Machine-learning estimates, not calculations

## tetragonal Pt2Si(112) deposited on cubic LaRu2(100)
ML-estimated r2SCAN+rVV10 results
interface separation energy: 3.26 J m⁻²

## anti-ThCr2Si2-type Gd2BiO2(101) deposited on trigonal La2O3(0001)
ML-estimated r2SCAN+rVV10 results
remark: this method failed a lab check: work of separation
interface separation energy: 1 J m⁻²